Formula  Symmetry  System  Theory  Remark  Result
SrRaVF6  P-31c  (10-12) surface, from the bulk band edges  ML-r²SCAN+U  -  ionization potential 3.47 eV
In₃Fe₂P₅  R3m  -  ML-r²SCAN+rVV10  -  E_form -0.16 eV/atom
Pnma CaSnO3(010) on I-42m Cu2HgSiTe4(001)  -  -  ML-r²SCAN+rVV10  this method failed a lab check  interface separation energy 0.87 J/m2
AgNbO₃/KTaO₃ interface grown on LaInO₃(001)  -  -  an ML model of a dielectric-dependent hybrid+SOC  this method failed a lab check  valence band offset of the first layer with respect to the second layer 0.63 eV
Ni(001)/Si-terminated W₅Si₃(110) interface  -  -  ML-r²SCAN+rVV10  this method failed a lab check  work of interfacial separation per unit area 4.25 J/m2
Ti(0001)/ZnTiO₃(0001) interface  -  -  ML-r²SCAN+rVV10 with HSE06 band edges  -  n-type Schottky barrier height 0.71 eV
film of TaSi₂ on GaN(0001)  -  -  ML-r²SCAN with HSE06 band edges  this method failed a lab check  n-type Schottky barrier height 0.70 eV
ZrTaN₃  Pnma  Ge_{Zr} center  an ML model of the study of a defect (r²SCAN, against HSE06's band edges)  further charges may be stable  ΔE_f of the defect at midgap under optimal growth conditions for its formation 2.86 eV
Mo  Im-3m  dilute Sn solute  ML-r²SCAN  -  solution enthalpy referenced to the pure solute element 0.58 eV
Au(111)/Ta-terminated Ta₂AlC(0001) interface  -  -  ML-r²SCAN+rVV10  this method failed a lab check  work of interfacial separation per unit area 4.26 J/m2
a-Nb₀.₄₉Al₀.₂₅Ti₀.₁₆Si₀.₁O₂.₁₂  -  -  ML-r²SCAN with HSE06's shift  a learned potential made the glass; this method failed a lab check  predicted Tauc gap 4.26 eV
ScCuRhIn  F-43m  -  ML-r²SCAN  -  predicted electronic band gap 0.00 eV
a-Ca₀.₅₉Ta₀.₃₅Pb₀.₀₆O₁.₅₂₅  -  -  ML-r²SCAN+rVV10  a learned potential made the glass  formation energy E_f -3.17 eV/atom
Zr8C3ON3  R-3m  -  ML-r²SCAN  -  ω_p 3.70 eV
RuB₂₆N₂₇  Cm  -  ML-r²SCAN+rVV10  -  E_form -1.28 eV/atom
Rb2Sr2Ca5  Cmcm  -  ML-r²SCAN  -  E_form 0.06 eV/atom
Cr3B4 on β-Ga2O3(001)  -  -  ML-r²SCAN with HSE06 band edges  this method failed a lab check  n-type Schottky barrier height 0.56 eV
magnesium orthostannate (Mg₂SnO₄)  Pbam  Mg–Sn antisite pair, charge: 0  ML-r²SCAN  -  close anti-site pair energy 1.12 eV
SmScS3  Pnma  (102) surface  ML-r²SCAN+rVV10  4f levels left out  ionization potential 6.07 eV
In0.0625Ga0.9375As/In0.4375Ga0.5625P on Si0.5Ge0.5(001)  -  -  ML-HSE06+SOC  this method failed a lab check  conduction band offset of the second layer with respect to the first layer 0.24 eV
LaMg₂VMoN₆  Fddd  at a temperature of 300 K  ML-r²SCAN  -  κ_lat without phonon-isotope scattering 3.9 W m⁻¹ K⁻¹
a-HfMgOxNy (Hf:Mg = 81:19, O:N = 70:30)  -  -  ML-r²SCAN+rVV10  a learned potential made the glass  formation energy E_f -2.99 eV/atom
(101̄0) Mg₂SiO₃(OH)₂ surface  P31m  -  ML-r²SCAN+rVV10  -  ionization potential 5.99 eV
La0.5Bi0.5ScO3/KTaO3 on LaScO3(001)  -  -  an ML model of a dielectric-dependent hybrid+SOC  this method failed a lab check  conduction band offset of the second layer with respect to the first layer -0.96 eV